Rough figures, taken from calculations and perturbed at random.

Our approximate r²SCAN estimate of the energy at the top of the highest solute-atom jump for zinc-vacancy-assisted migration of zinc-site silicon in ZnTe (F-43m, cubic, zinc-blende, neutral charge state) is about 2.24 eV.
Property: binding energy of the complex ((Be_Ga-In_Ga)^- from Be_Ga^- + In_Ga^0, > 0 is attractive); system: Be on Ga's site next to In on Ga's site in β-Ga2O3 (C2/m); approximate r²SCAN value: 0.39 eV.
If approximate HSE is used for a pair made of the gallium vacancy and an aluminum dopant on a gallium site in monoclinic Ga2O3 (remark: Al_Ga–v_Ga can rearrange into a lower defect; v_Ga can rearrange into a lower defect), the resulting binding energy of the complex (neutral pair from neutral constituents, > 0 is attractive) is about -0.42 eV.
Evaluating the binding energy of the complex ((V_O-V_O)^+ from V_O^0 + V_O^+, > 0 is attractive) for a pair made of the oxygen vacancy and the oxygen vacancy in HfZrO4 (Pc, monoclinic, an ordered alloy) with approximate r²SCAN gives -0.51 eV.
For Ar migration by the interstitial mechanism in HfZrO4 (Pc, ordered ferroelectric, charge 0) (remark: r2SCAN's barrier changed by -0.35 eV from the smaller supercell to the larger, so it may not be converged in the cell's size), the upper-bound estimate of the three-dimensional migration energy barrier expected from approximate r²SCAN is about 2.66 eV.
